Read every value below as a machine-learned estimate of what the stated method would give, not as a calculation or measurement. Some random noise has been added.

The ML-predicted r²SCAN functional places the interface segregation energy for the Zr/Si(111) interface with a substitutional B atom (remark: an idealized interface) at about -1.5 eV.
Note that the ML-predicted r²SCAN segregation energy (negative when the best interface site is more stable than a site inside the semiconductor) for the Ta5Si3 (relaxed from COD 1528331)/SiGe(001) heterointerface hosting substitutional Zn (remark: an idealized interface) is -1.17 eV.
Entry for N on the Ge sublattice at the boundary between Ge(111) and a film of Bi (remark: an idealized interface): ML-predicted r²SCAN energy of segregation (dopant at the optimal interface site minus dopant in the semiconductor) = about -1.13 eV.
For Sn on a host lattice site located at the Si(001)/Ta boundary (remark: an idealized interface), the segregation energy (best interface site versus semiconductor bulk, negative values favour pile-up) at the ML-predicted r²SCAN level of theory is -0.5 eV.
ML-predicted r²SCAN solute segregation energy (energy with the dopant at its preferred interface site less that with it in the semiconductor) for Ni2Ge on Si(110) with one S atom in an interstitial position at the interface (remark: an idealized interface): -2.01 eV.
